Surrogate-model predictions

Crystal; Theory; Remark; Result
cubic Cu(110)/cubic MgCu2(111) stack; ML-estimated r2SCAN+rVV10; -; interface separation energy 3.06 J/m^2
Hf(0001) coating on rock salt-structured TaC(001); ML-estimated r2SCAN+rVV10; this method has passed no lab check, and failed one on pairs that react; work of interfacial separation per unit area 3.57 J/m^2
Pb(111) on HfSi2(111) (C49 structure); ML-estimated r2SCAN+rVV10; this method has passed no lab check, and failed one on pairs that react; work of interfacial separation per unit area 1.19 J/m^2
R-3m PdCoO2(01-12) on I-42m Cu2HgGeS4(110); ML-estimated r2SCAN+rVV10; this method failed a lab check: work of separation; interface separation energy 0.86 J/m^2